Approximate values from a learned model (not simulated directly)

formula  space group  system  method  me* [mₑ]
monoclinic TlInF4  P21/m, No. 11  -  ML-r2SCAN+rVV10, without spin-orbit coupling, over all directions  0.80
monoclinic YPtF7  P21/c, No. 14  -  ML-r2SCAN  5.8
cubic Fr2KCrF6  Fm-3m, No. 225  -  ML-r2SCAN+U  6.7
Rb2Y2PuSe4S2  I212121  -  ML-r2SCAN+rVV10  11.0
triclinic Dy2Te5O13  P-1, No. 2  -  ML-r2SCAN+rVV10  1.55
tetragonal Cs2InGeIrBr11Cl  I4mm, No. 107  -  ML-r2SCAN+rVV10  0.80
orthorhombic B2AsP  Cmmm, No. 65  -  ML-HSE06 with spin-orbit coupling where it matters, over all directions  0.32
BPH27C23  R-3  -  ML-r2SCAN+rVV10  5.4
orthorhombic BaPb3S4  Cmmm, No. 65  -  ML-r2SCAN+rVV10  0.217
triclinic Mg21Be7Hg4Te32  P-1, No. 2  -  ML-HSE06 with spin-orbit coupling where it matters, over all directions  0.40
trigonal Ta3SCl7  P3m1, No. 156  -  ML-r2SCAN+rVV10  3.2
NaLuZnWO6  P21  -  ML-r2SCAN  4.3
monoclinic CrP5O15  P21/m, No. 11  -  ML-r2SCAN+U+rVV10  14.1
monoclinic SnIrTe  P21, No. 4  -  ML-r2SCAN  1.22
monoclinic MnV(PO4)2  P21/m, No. 11  -  ML-r2SCAN+U  3.8
monoclinic Ba2BeN2  C2/m, No. 12  -  ML-r2SCAN  0.59
monoclinic Ba2SiSn2Hg2O10  C2, No. 5  -  ML-r2SCAN  0.42
orthorhombic Ca2V3O8  C2221, No. 20  -  ML-r2SCAN+U  4.0
triclinic Rb2UWSb2O12  P-1, No. 2  -  ML-r2SCAN  16.8
monoclinic Tl3Fe2PaSe6  C2/m, No. 12  -  ML-r2SCAN+rVV10  6.0
Mg3Te2I2  Pmn21  -  ML-r2SCAN+rVV10  0.31
Al2HfS5  Cmc21  -  ML-r2SCAN+rVV10  0.84
orthorhombic Na4WSe4S  Pna21, No. 33  carriers: electrons  ML-HSE06 with spin-orbit coupling where it matters  1.60
monoclinic Zn3(SbO4)2  C2/c, No. 15  -  ML-r2SCAN  0.28
trigonal CsRbThCl6  P-31c, No. 163  -  ML-r2SCAN+rVV10  35
AlTlIn6Ag2Se2S10  P31m  -  ML-r2SCAN  0.32
monoclinic La3AcSc4O12  Pm, No. 6  -  ML-r2SCAN  1.68
rhombohedral Na2Hf3O6(O2)  R32, No. 155  -  ML-r2SCAN  2.8
Cd3Se2Br2  C2/m  -  ML-r2SCAN+rVV10  0.209
monoclinic MgP2Te4  C2/m, No. 12  -  ML-r2SCAN  0.258
tetragonal Rb14Y9Np3Sn2S29  P4mm, No. 99  -  ML-r2SCAN+rVV10  0.85
tetragonal Mg2CdTe3  P42/mmc, No. 131  -  ML-r2SCAN+rVV10  0.213